Surrogate-model predictions for real and hypothetical materials (not first-principles results)

We ran ML-r2SCAN+rVV10 with HSE06 band edges on Na(110) on LaOCl(001) (matlockite structure) and found that its electron barrier is 0.50 eV.
We ran ML-r2SCAN+rVV10 with HSE06 band edges on the Li (110)–ZrO2 (210) (polar orthorhombic hafnia structure) interface and found that its electron barrier is 0.81 eV.
We ran ML-r2SCAN+rVV10 with HSE06 band edges on the Ag (001)–CaCO3 (10−14) (calcite type) interface and found that its electron barrier is 3.50 eV.
We ran ML-r2SCAN+rVV10 with HSE06 band edges on the Tl (0001)–HfSiO4 (100) (zircon type) interface and found that its electron barrier is 2.10 eV.